Surrogate-model predictions (not simulated directly).

- MoTe2 [P63/mmc], Re on Mo's site: ML-r2SCAN+rVV10 with HSE06 band edges (remark: further charges may be stable) (0/+1) charge transition level below the CBM 0.34 eV
- HgBS2 [Pna21], Br on S's site: ML-HSE06 hybrid DFT (remark: further charges may be stable) (0/+1) charge transition level below the CBM 0.23 eV
- Pb3HfTi2O9 [Cm, No. 8], Re-for-Hf substitution: ML-r2SCAN with HSE06 band edges (remark: further charges may be stable) (0/+1) charge transition level below the CBM 1.20 eV
- ZnSe [F-43m, No. 216], Se-on-Zn antisite: ML-r2SCAN+rVV10 with HSE06 band edges (remark: further charges may be stable) (0/+1) charge transition level below the CBM 1.80 eV
- Li2TlPS4 [I-42m, No. 121], Pb-for-Tl substitution: ML-HSE06 hybrid DFT (remark: further charges may be stable) (0/+1) charge transition level below the CBM 0.68 eV
- Cu2HfTe2Se [C2/m, No. 12], Ru-for-Cu substitution: ML-r2SCAN with HSE06 band edges (remark: further charges may be stable) (0/+1) charge transition level below the CBM 0.66 eV
- Sr3TeO6 [P21/c], interstitial O: ML-r2SCAN with HSE06 band edges (remark: further charges may be stable) (0/+1) charge transition level below the CBM 4.26 eV
- Mg2HgCdS4 [I-42m, No. 121], Zr-for-Hg substitution: ML-HSE06 hybrid DFT (remark: further charges may be stable) (0/+1) charge transition level below the CBM 0.24 eV